Estimated by a model fitted to DFT

Within ML-estimated r2SCAN+rVV10, TiO2(100) [P42/mnm] with a PdTe(10-10) [P63/mmc] overlayer (remark: this method failed a lab check: work of separation) is found to have a work of interfacial separation of 0.2 J/m2.

Within ML-estimated r2SCAN+rVV10, P63/mmc Ti2AlC(0001) on I4/mcm Hf2Si(211) is found to have a work of interfacial separation of 4.1 J/m2.

Within ML-estimated r2SCAN+rVV10, Ni3Si(111) [Pm-3m] with an Ir(100) [Fm-3m] overlayer is found to have a work of interfacial separation of 5 J/m2.

P63/mmc V2AlC(0001) on I4/m XeIF7(001) was studied in ML-estimated r2SCAN+rVV10 (remark: this method failed a lab check: work of separation), where its work of interfacial separation equals 3.9 J/m2.

SrF2(110) [Fm-3m] with a CaSnO3(010) [Pnma] overlayer was studied in ML-estimated r2SCAN+rVV10, where its work of interfacial separation equals 0.9 J/m2.

MgAl2C2(0001) [P-3m1] with a La2O3(0001) [P-3m1] overlayer was studied in ML-estimated r2SCAN+rVV10, where its work of interfacial separation equals 1 J/m2.

P-3m1 MgBr2(0001) on Pnma SnS(100) was studied in ML-estimated r2SCAN+rVV10, where its work of interfacial separation equals 0.2 J/m2.

Fm-3m LiI(100) on P4/nmm BaZrN2(001) was studied in ML-estimated r2SCAN+rVV10, where its work of interfacial separation equals 0.5 J/m2.

P4/mmm TaRu(101) on P-6m2 MoC(11-20) was studied in ML-estimated r2SCAN+rVV10, where its work of interfacial separation equals 4.6 J/m2.

Pm-3m TiIr3(110) on R-3m BaNiF6(11-20) was studied in ML-estimated r2SCAN+rVV10 (remark: this method failed a lab check: work of separation), where its work of interfacial separation equals 2.7 J/m2.

Within ML-estimated r2SCAN+rVV10, NbB(010) [Cmcm] with a ZrC(100) [Fm-3m] overlayer is found to have a work of interfacial separation of 5.5 J/m2.

Within ML-estimated r2SCAN+rVV10, IrF3(01-12) [R-3c] with a Mo5Si3(101) [I4/mcm] overlayer (remark: this method failed a lab check: work of separation) is found to have a work of interfacial separation of 2.9 J/m2.

KI(110) [Fm-3m] with a Pt2Si3(0001) [P63/mmc] overlayer was studied in ML-estimated r2SCAN+rVV10 (remark: this method failed a lab check: work of separation), where its work of interfacial separation equals 0.5 J/m2.

Within ML-estimated r2SCAN+rVV10, Fd-3m YNi2(110) on P-6m2 InSe(0001) (remark: this method failed a lab check: work of separation) is found to have a work of interfacial separation of 1.4 J/m2.

Within ML-estimated r2SCAN+rVV10, BaTiO3(11-20) [R3m] with a TiAl(110) [P4/mmm] overlayer (remark: this method failed a lab check: work of separation) is found to have a work of interfacial separation of 1.6 J/m2.

TaSe3(001) [P21/m] with a RuO2(100) [P42/mnm] overlayer was studied in ML-estimated r2SCAN+rVV10, where its work of interfacial separation equals 0.4 J/m2.

Au(100) [Fm-3m] with a ZrW2(110) [Fd-3m] overlayer was studied in ML-estimated r2SCAN+rVV10, where its work of interfacial separation equals 4.2 J/m2.

Within ML-estimated r2SCAN+rVV10, CaWO4(001) [I41/a] with a NdSe(100) [Fm-3m] overlayer (remark: this method failed a lab check: work of separation) is found to have a work of interfacial separation of 0.8 J/m2.

Within ML-estimated r2SCAN+rVV10, RbHoO2(0001) [R-3m] with an InP(100) [F-43m] overlayer is found to have a work of interfacial separation of 0.4 J/m2.

Fm-3m Ir(111) on I41/amd ThCl4(101) was studied in ML-estimated r2SCAN+rVV10 (remark: this method failed a lab check: work of separation), where its work of interfacial separation equals 0.6 J/m2.

SrSnO3(101) [Pnma] with an InGaAs2(001) [P-4m2] [zincblende (100)] overlayer was studied in ML-estimated r2SCAN+rVV10, where its work of interfacial separation equals 1.4 J/m2.

Immm CsS(010) on P41212 SiO2(101) was studied in ML-estimated r2SCAN+rVV10, where its work of interfacial separation equals 1.7 J/m2.

Within ML-estimated r2SCAN+rVV10, Ta5N6(10-10) [P63/mcm] with a NbGa3(101) [I4/mmm] overlayer is found to have a work of interfacial separation of 3.4 J/m2.

Within ML-estimated r2SCAN+rVV10, Ta2C(0001) [P-3m1] with a Zr5Si3(0001) [P63/mcm] overlayer is found to have a work of interfacial separation of 4.5 J/m2.

Within ML-estimated r2SCAN+rVV10, Ce(111) on ZrN(110) (rock salt structure) (remark: this method has passed no lab check, and failed one on pairs that react) is found to have a work of separation (WoS) of 3.3 J/m2.

Within ML-estimated r2SCAN+rVV10, P63/mmc Ti2GaC(0001) on Fm-3m GdSb(100) is found to have a work of interfacial separation of 3 J/m2.

I-42m Cu2ZnGeSe4(001) on R-3 La4Ti3O12(10-14) was studied in ML-estimated r2SCAN+rVV10, where its work of interfacial separation equals 0.8 J/m2.

Within ML-estimated r2SCAN+rVV10, AlInAs2(100) [P-4m2] [zincblende (110)] with an InN(11-20) [P63mc] overlayer is found to have a work of interfacial separation of 1.5 J/m2.

Within ML-estimated r2SCAN+rVV10, GeSe(100) [Pnma] with a RuB2(001) [Pmmn] overlayer (remark: this method failed a lab check: work of separation) is found to have a work of interfacial separation of 2.2 J/m2.

La3TaO7(110) [Cmcm] with a NiSi(001) [Pnma] overlayer was studied in ML-estimated r2SCAN+rVV10 (remark: this method failed a lab check: work of separation), where its work of interfacial separation equals 1.4 J/m2.

a Ni(111)/rhombohedral trifluoride-structured AlF3(10−10) stack was studied in ML-estimated r2SCAN+rVV10 (remark: this method failed a lab check: a work of adhesion's change between two substrates), where its work of separation (WoS) equals 0.7 J/m2.

a Cu(111)/fluorite-structured CaF2(111) stack was studied in ML-estimated r2SCAN+rVV10 (remark: this method failed a lab check: a work of adhesion's change between two substrates), where its work of separation (WoS) equals 0.4 J/m2.